ML-r2SCAN gives ZnTaNbO6 (Cm) (temperature: 300) a directionally averaged lattice thermal conductivity κ<sub>l</sub> at 300 K for a monoisotopic composition (Peierls–Boltzmann equation, r2SCAN) of 2.81 W/(m·K).
ML-r2SCAN gives CuGa<sub>2</sub>InSe<sub>2</sub>S<sub>2</sub> (#216) (temperature: 300) a directionally averaged lattice thermal conductivity κ<sub>l</sub> at 300 K for a monoisotopic composition (Peierls–Boltzmann equation, r2SCAN) of 4.9 W/(m·K).
ML-r2SCAN gives TaGdO<sub>4</sub> (#12) (temperature: 300) a directionally averaged lattice thermal conductivity κ<sub>l</sub> at 300 K for a monoisotopic composition (Peierls–Boltzmann equation, r2SCAN) of 5.7 W/(m·K).
ML-r2SCAN+rVV10 gives BiAgY<sub>4</sub>Se<sub>8</sub> (#160) (for T = 300 K) an isotopically pure κ<sub>ph</sub> of 1.33 W/(m·K).
ML-r2SCAN predicts that VTiTbN<sub>4</sub> (#14) (temperature: 300) has a directionally averaged lattice thermal conductivity κ<sub>l</sub> at 300 K for a monoisotopic composition (Peierls–Boltzmann equation, r2SCAN) of 4.1 W/(m·K).
ML-r2SCAN gives ZrCoTlS<sub>3</sub> (#11) (for T = 300 K) an isotopically pure κ<sub>ph</sub> of 1.25 W/(m·K).
ML-r2SCAN+rVV10 predicts that Be<sub>2</sub>ZnS<sub>3</sub> (#44) (temperature: 300) has a directionally averaged lattice thermal conductivity κ<sub>l</sub> at 300 K for a monoisotopic composition (Peierls–Boltzmann equation, r2SCAN) of 30.7 W/(m·K).
ML-r2SCAN gives In3GaP4 (I-42m) (temperature: 300) a directionally averaged lattice thermal conductivity κ<sub>l</sub> at 300 K for a monoisotopic composition (Peierls–Boltzmann equation, r2SCAN) of 45 W/(m·K).
ML-r2SCAN+rVV10 gives HgLuCsTe<sub>3</sub> (#63) (for T = 300 K) an isotopically pure κ<sub>ph</sub> of 0.76 W/(m·K).
ML-r2SCAN gives SiSn<sub>2</sub>C<sub>3</sub> (#186) (temperature: 300) a directionally averaged lattice thermal conductivity κ<sub>l</sub> at 300 K for a monoisotopic composition (Peierls–Boltzmann equation, r2SCAN) of 103 W/(m·K).
ML-r2SCAN+rVV10 gives SnCsSe<sub>3</sub> (#2) a directionally averaged lattice thermal conductivity κ<sub>l</sub> at 300 K for a monoisotopic composition (Peierls–Boltzmann equation, r2SCAN) of 0.67 W/(m·K).
ML-r2SCAN predicts that Mg<sub>3</sub>Rb<sub>2</sub>SiP<sub>4</sub> (#21) has a directionally averaged lattice thermal conductivity κ<sub>l</sub> at 300 K for a monoisotopic composition (Peierls–Boltzmann equation, r2SCAN) of 2.02 W/(m·K).
ML-r2SCAN gives Th<sub>2</sub>Li<sub>5</sub>NaBN<sub>7</sub> (#123) a directionally averaged lattice thermal conductivity κ<sub>l</sub> at 300 K for a monoisotopic composition (Peierls–Boltzmann equation, r2SCAN) of 4.7 W/(m·K).
ML-r2SCAN gives Nb<sub>4</sub>SnRa<sub>6</sub>O<sub>18</sub> (#166) (for T = 300 K) an isotopically pure κ<sub>ph</sub> of 2.78 W/(m·K).
ML-r2SCAN predicts that TiSr<sub>3</sub>Ge<sub>2</sub>Se<sub>9</sub> (#176) (for T = 300 K) has an isotopically pure κ<sub>ph</sub> of 0.51 W/(m·K).
ML-r2SCAN predicts that AuAsO4 (C2/c) has a directionally averaged lattice thermal conductivity κ<sub>l</sub> at 300 K for a monoisotopic composition (Peierls–Boltzmann equation, r2SCAN) of 8.4 W/(m·K).
ML-r2SCAN+rVV10 predicts that Cd<sub>4</sub>AsPCl<sub>2</sub> (#7) (temperature: 300) has a directionally averaged lattice thermal conductivity κ<sub>l</sub> at 300 K for a monoisotopic composition (Peierls–Boltzmann equation, r2SCAN) of 0.55 W/(m·K).
ML-r2SCAN predicts that C<sub>4</sub>H<sub>8</sub>ClLiO<sub>2</sub> (#19) has a directionally averaged lattice thermal conductivity κ<sub>l</sub> at 300 K for a monoisotopic composition (Peierls–Boltzmann equation, r2SCAN) of 1.10 W/(m·K).
ML-r2SCAN+rVV10 predicts that Mg₃BeZnCdTe₆ (P1̄) (temperature: 300) has a directionally averaged lattice thermal conductivity κ<sub>l</sub> at 300 K for a monoisotopic composition (Peierls–Boltzmann equation, r2SCAN) of 4.9 W/(m·K).
ML-r2SCAN+rVV10 predicts that CaLiP (#189) (for T = 300 K) has an isotopically pure κ<sub>ph</sub> of 6.5 W/(m·K).
ML-r2SCAN+rVV10 predicts that CaCs<sub>4</sub>Br<sub>6</sub> (#167) (for T = 300 K) has an isotopically pure κ<sub>ph</sub> of 0.37 W/(m·K).
ML-r2SCAN predicts that CrBaO<sub>4</sub> (#88) has a directionally averaged lattice thermal conductivity κ<sub>l</sub> at 300 K for a monoisotopic composition (Peierls–Boltzmann equation, r2SCAN) of 1.68 W/(m·K).
ML-r2SCAN+rVV10 gives Na2BiSbS4 (Pmc21) (temperature: 300) a directionally averaged lattice thermal conductivity κ<sub>l</sub> at 300 K for a monoisotopic composition (Peierls–Boltzmann equation, r2SCAN) of 1.07 W/(m·K).
ML-r2SCAN+U predicts that V<sub>2</sub>O<sub>3</sub>F (#63) (for T = 300 K) has an isotopically pure κ<sub>ph</sub> of 20.0 W/(m·K).
ML-r2SCAN+rVV10 predicts that NaGd<sub>2</sub>CsSe<sub>4</sub> (#63) (for T = 300 K) has an isotopically pure κ<sub>ph</sub> of 2.01 W/(m·K).
ML-r2SCAN+rVV10 predicts that TaRb<sub>2</sub>CsPo<sub>4</sub> (#121) (temperature: 300) has a directionally averaged lattice thermal conductivity κ<sub>l</sub> at 300 K for a monoisotopic composition (Peierls–Boltzmann equation, r2SCAN) of 0.275 W/(m·K).
ML-r2SCAN gives USrBa<sub>2</sub>O<sub>6</sub> (#225) (for T = 300 K) an isotopically pure κ<sub>ph</sub> of 1.75 W/(m·K).
ML-r2SCAN gives AlAgO<sub>2</sub> (#12) a directionally averaged lattice thermal conductivity κ<sub>l</sub> at 300 K for a monoisotopic composition (Peierls–Boltzmann equation, r2SCAN) of 37 W/(m·K).
ML-r2SCAN gives ThW6Se2S6 (R-3) (temperature: 300) a directionally averaged lattice thermal conductivity κ<sub>l</sub> at 300 K for a monoisotopic composition (Peierls–Boltzmann equation, r2SCAN) of 3.3 W/(m·K).
ML-r2SCAN gives SnGa<sub>2</sub>Gd<sub>2</sub>Se<sub>9</sub> (#5) (for T = 300 K) an isotopically pure κ<sub>ph</sub> of 0.84 W/(m·K).
ML-r2SCAN gives AuBiSe<sub>2</sub> (#156) (temperature: 300) a directionally averaged lattice thermal conductivity κ<sub>l</sub> at 300 K for a monoisotopic composition (Peierls–Boltzmann equation, r2SCAN) of 0.87 W/(m·K).
ML-r2SCAN gives CaBa<sub>2</sub>Ge<sub>3</sub>O<sub>12</sub> (#1) a directionally averaged lattice thermal conductivity κ<sub>l</sub> at 300 K for a monoisotopic composition (Peierls–Boltzmann equation, r2SCAN) of 1.37 W/(m·K).